Machine-learning estimates, not calculations

α-quartz SiO$_2$ (P3$_2$21, No. 154), interstitial Ge diffusion, 4+ charge state by ML-estimated r2SCAN meta-GGA -> migration barrier 0.76 eV
θ-Al$_2$O$_3$ (C2/m, No. 12), interstitial Sn diffusion, 2+ charge state by ML-estimated r2SCAN meta-GGA -> migration barrier 1.2 eV
hexagonal La$_2$O$_3$ (P$\bar{3}$m1, No. 164), interstitial C diffusion, 2+ charge state by ML-estimated r2SCAN meta-GGA -> migration barrier 1.31 eV
rutile TiO$_2$ (P4$_2$/mnm, No. 136), interstitial As diffusion, 1+ charge state by estimated r2SCAN meta-GGA -> migration barrier 0.95 eV
β-Ga$_2$O$_3$ (C2/m, No. 12), vacancy-mediated Nb diffusion on the Ga sublattice, 3- charge state by ML-r2SCAN meta-GGA -> migration barrier 2.44 eV
zincblende InP (F$\bar{4}$3m, No. 216), interstitial Pt diffusion, 1+ charge state by estimated r2SCAN meta-GGA -> migration barrier 0.55 eV
rhombohedral YOF (R$\bar{3}$m, No. 166), interstitial Ca diffusion, 2+ charge state by surrogate HSE06 hybrid DFT -> migration barrier 1.49 eV
Sc2O3 (Ia-3), Pd migration by the interstitial mechanism, bixbyite, charge +4 by ML-estimated r2SCAN meta-GGA -> migration barrier 2.2 eV
diamond-cubic C (Fd$\bar{3}$m, No. 227), vacancy-mediated Ga diffusion on the C sublattice, 1- charge state by ML-r2SCAN meta-GGA -> migration barrier 9.14 eV
Si (Fd-3m), Pt migration by the vacancy mechanism, diamond-cubic, on Si's site, paired with a vacancy of Si, charge +1 by surrogate r2SCAN meta-GGA -> migration barrier 1.32 eV
BeO (P63mc), Cu migration by the vacancy mechanism, wurtzite, on Be's site, paired with a vacancy of Be, charge -2 by estimated r2SCAN meta-GGA -> migration barrier 1.92 eV
ZrSiO4 (I41/amd), Cl migration by the vacancy mechanism, zircon-type, on O's site, paired with a vacancy of O, charge +1 by ML-predicted r2SCAN meta-GGA -> migration barrier 4.11 eV
diamond-cubic Ge (Fd$\bar{3}$m, No. 227), vacancy-mediated Cu diffusion on the Ge sublattice, neutral charge state by ML-estimated r2SCAN meta-GGA -> migration barrier 0.74 eV
monoclinic ZrO$_2$ (P2$_1$/c, No. 14), vacancy-mediated B diffusion on the Zr sublattice, 5- charge state by ML-predicted r2SCAN meta-GGA -> migration barrier 2.01 eV
rocksalt TiC (Fm$\bar{3}$m, No. 225), vacancy-mediated Cu diffusion on the C sublattice by ML-r2SCAN meta-GGA -> migration barrier 4.23 eV
GaSb (F-43m), F migration by the interstitial mechanism, zinc-blende, charge +1 by ML-estimated HSE06 hybrid DFT -> migration barrier 1.34 eV
SiC (P63mc), Zr migration by the interstitial mechanism, 4H, charge +2 by ML-predicted r2SCAN meta-GGA -> migration barrier 2.22 eV
wurtzite ZnO (P6$_3$mc, No. 186), interstitial Ni diffusion, neutral charge state by ML-r2SCAN meta-GGA -> migration barrier 0.72 eV
zincblende GaP (F$\bar{4}$3m, No. 216), interstitial Ta diffusion, 4+ charge state by surrogate HSE06 hybrid DFT -> migration barrier 2.22 eV
orthorhombic Si$_2$N$_2$O (Cmc2$_1$, No. 36), interstitial Sn diffusion, 2+ charge state by estimated r2SCAN meta-GGA -> migration barrier 0.92 eV
Ni (Fm-3m), Cl migration by the vacancy mechanism, fcc, on Ni's site, paired with a vacancy of Ni by ML-estimated r2SCAN meta-GGA -> migration barrier 1.18 eV
bulk 2H-WSe$_2$ (P6$_3$/mmc, No. 194), interstitial Zr diffusion, 2+ charge state by ML-r2SCAN meta-GGA -> migration barrier 1.83 eV
LiTaO3 (R3c), Pt migration by the interstitial mechanism, rhombohedral, charge 0 by surrogate r2SCAN meta-GGA -> migration barrier 1.25 eV
zincblende ZnSe (F$\bar{4}$3m, No. 216), interstitial Br diffusion, 1- charge state by surrogate r2SCAN meta-GGA -> migration barrier 0.87 eV
fluorite-type CaF$_2$ (Fm$\bar{3}$m, No. 225), interstitial Au diffusion, 3+ charge state by ML-predicted r2SCAN meta-GGA -> migration barrier 2.19 eV
GaN (P63mc), Ru migration by the interstitial mechanism, wurtzite, charge +3 by ML-predicted r2SCAN meta-GGA -> migration barrier 1.96 eV
YF3 (Pnma), Zr migration by the interstitial mechanism, orthorhombic, charge +2 by ML-predicted HSE06 hybrid DFT -> migration barrier 1.75 eV
bixbyite Y$_2$O$_3$ (Ia$\bar{3}$, No. 206), interstitial Co diffusion, 2+ charge state by ML-r2SCAN meta-GGA -> migration barrier 1.06 eV
rutile GeO$_2$ (P4$_2$/mnm, No. 136), interstitial C diffusion, 2+ charge state by estimated r2SCAN meta-GGA -> migration barrier 1.54 eV
bixbyite In$_2$O$_3$ (Ia$\bar{3}$, No. 206), interstitial P diffusion, 3+ charge state by ML-r2SCAN meta-GGA -> migration barrier 1.63 eV
rutile SnO$_2$ (P4$_2$/mnm, No. 136), vacancy-mediated I diffusion on the O sublattice, 3+ charge state by surrogate r2SCAN meta-GGA -> migration barrier 2.46 eV
fcc Cu (Fm$\bar{3}$m, No. 225), vacancy-mediated S diffusion on the Cu sublattice by surrogate r2SCAN meta-GGA -> migration barrier 0.71 eV